Surrogate-model predictions

Task: estimate the estimated r2SCAN+rVV10 result for cubic RbBr(100) grown on cubic C(110).
Answer: interface separation energy 0.36 J/m^2

Q: What does estimated r2SCAN+rVV10 give for cubic MgPd(110) grown on CsCl-type HoHg(111)?
A: The interface separation energy is 2.19 J/m^2.

Q: What does estimated r2SCAN+rVV10 give for hexagonal CaIn2P2(0001) grown on orthorhombic SrGa2Te4(010)?
A: The interface separation energy is 0.81 J/m^2.

Task: estimate the estimated r2SCAN+rVV10 result for orthorhombic NiGe(101) grown on trigonal ZrSe2(0001) (remark: this method failed a lab check: work of separation).
Answer: interface separation energy 0.8 J/m^2

Task: estimate the estimated r2SCAN+rVV10 result for R-3m CdCN2(01-12) on P63mc ZnO(11-20).
Answer: interface separation energy 0.75 J/m^2

Task: estimate the estimated r2SCAN+rVV10 result for Im-3m Mo(100) on P6/mmm LaCu2(10-11).
Answer: interface separation energy 3.1 J/m^2

Task: estimate the estimated r2SCAN+rVV10 result for MAX-phase Zr2InN(0001) grown on cubic LaRu2(111).
Answer: interface separation energy 2.57 J/m^2

Task: estimate the estimated r2SCAN+rVV10 result for rhombohedral RbDyS2(0001) grown on rhombohedral KDyS2(0001).
Answer: interface separation energy 1.23 J/m^2

Q: What does estimated r2SCAN+rVV10 give for Fm-3m HfC(100) on Fm-3m Th(111)?
A: The interface separation energy is 2.47 J/m^2.

Q: What does estimated r2SCAN+rVV10 give for the interface between Sc(0001) and Li3PO4(110) (lithiophosphate structure) (remark: this method failed a lab check: a work of adhesion's change between two substrates)?
A: The work of interfacial separation per unit area is 0.91 J/m^2.

Task: estimate the estimated r2SCAN+rVV10 result for η′-Cu6Sn5(001) grown on orthorhombic FeP2(010) (remark: this method failed a lab check: work of separation).
Answer: interface separation energy 1.72 J/m^2

Task: estimate the estimated r2SCAN+rVV10 result for pyrochlore Bi2Ir2O7(100) grown on α-Ta(100).
Answer: interface separation energy 5.04 J/m^2

Task: estimate the estimated r2SCAN+rVV10 result for R-3m LiPb(10-11) on Pnma PtGe(001).
Answer: interface separation energy 1.78 J/m^2

Task: estimate the estimated r2SCAN+rVV10 result for L12 VIr3(110) grown on cubic SiC2N4(110) (remark: this method failed a lab check: work of separation).
Answer: interface separation energy 1 J/m^2

Q: What does estimated r2SCAN+rVV10 give for Fm-3m ScS(100) on Fm-3m NaF(100) (remark: this method failed a lab check: work of separation)?
A: The interface separation energy is 0.26 J/m^2.

Q: What does estimated r2SCAN+rVV10 give for B2 HoRh(110) grown on monoclinic TaAs2(20-1)?
A: The interface separation energy is 2.73 J/m^2.